Machine-learning estimates, not calculations

When P63/mmc Ti2InN(0001)/P63/mmc Co(10-10) is calculated with surrogate r²SCAN+rVV10, the ideal work of separation is 5.03 J/m^2.
When Fm-3m Au(111) on P-3m1 AgScSe2(10-12) is calculated with surrogate r²SCAN+rVV10 (remark: this method failed a lab check: work of separation), the ideal work of separation is 1.06 J/m^2.
We ran surrogate r²SCAN+rVV10 on Fm-3m Cu(110) on P-421m BaSe3(100) (remark: this method failed a lab check: work of separation) and found that its ideal work of separation is 2.02 J/m^2.
When Pm-3m TiRu(110) on Cmcm NiB(010) is calculated with surrogate r²SCAN+rVV10, the ideal work of separation is 4.34 J/m^2.
We ran surrogate r²SCAN+rVV10 on Fm-3m Co2MnSi(211) on I41/amd YSi2(001) and found that its ideal work of separation is 3.45 J/m^2.
We ran surrogate r²SCAN+rVV10 on I4/mcm Mo5Ge3(110)/P2/c ScTaO4(010) (remark: this method failed a lab check: work of separation) and found that its ideal work of separation is 1.18 J/m^2.
When P6/mmm YSi2(10-11)/Cmcm ScGe(111) is calculated with surrogate r²SCAN+rVV10, the ideal work of separation is 1.71 J/m^2.
When P63/m LaBr3(10-10)/P41212 TeO2(110) is calculated with surrogate r²SCAN+rVV10, the ideal work of separation is 0.5 J/m^2.
When P6/mmm LaGa2(0001) on P3121 IrGe4(10-10) is calculated with surrogate r²SCAN+rVV10, the ideal work of separation is 2.49 J/m^2.
When R32 Ni3S2(10-11) on P63/mmc Ti2AlN(0001) is calculated with surrogate r²SCAN+rVV10, the ideal work of separation is 3.79 J/m^2.
We ran surrogate r²SCAN+rVV10 on P42/nmc Nb4O5(100)/Fm-3m K2SiF6(110) (remark: this method failed a lab check: work of separation) and found that its ideal work of separation is 0.62 J/m^2.
We ran surrogate r²SCAN+rVV10 on Cmce Ga(111)/I4/mmm Ba2SnO4(001) (remark: this method failed a lab check: work of separation) and found that its ideal work of separation is 1.12 J/m^2.